# Properties predicted by machine learning for real and hypothetical materials (not simulated directly)

(010) LiZnAsO4·H2O surface (Pna2_1, No. 33), from the bulk band edges / ML-HSE06 / IP 8.48 eV
(110) Ga3C2O2F11 surface (C2/c, No. 15) / ML-r2SCAN / IP 8.99 eV
Mn12P5 (I4/m), (001) surface / ML-r2SCAN / E_surf 1.50 J m-2
(123) Rh5NiGe2 surface (Immm, No. 71) / ML-RPBE / adsorption energy of OH calculated with the RPBE functional 0.25 eV
RbInAsO5H (P4_32_12, No. 96) / ML-r2SCAN / E_form -1.64 eV/atom
B2 TbMg(110)/hexagonal Sc2O2S(0001) interface / ML-r2SCAN+rVV10 with HSE06 band edges (remark: this method failed a lab check; 4f levels left out) / Φ_Bn 0.39 eV
Pd13Ge3 (Pm-3m, No. 221), interchange of one Pd atom and one Ge atom, charge: 0 / ML-r2SCAN / formation energy of a close antisite pair 0.97 eV
C6H4HfNO3 (P2_1/c, No. 14), carbon vacancy / ML-HSE06 (remark: further charges may be stable) / (+1/0) thermodynamic transition level above the valence band edge 0.53 eV
W0.57Ca0.3Ni0.05Si0.08 amorphous alloy / ML-r2SCAN (remark: a learned potential made the glass) / density ρ 9.26 g cm⁻³
amorphous Zn42In21Sn19Ti18 oxide / ML-r2SCAN+rVV10 (remark: a learned potential made the glass) / density ρ 5.90 g cm⁻³
DyRh5Cu4 (Cmmm) / ML-r2SCAN / resistivity ρ at 300 K 22.8 μΩ cm
bilayer Mg2Al2Te5 / ML-r2SCAN+rVV10 (remark: this method failed a lab check) / work of separation 0.227 J m-2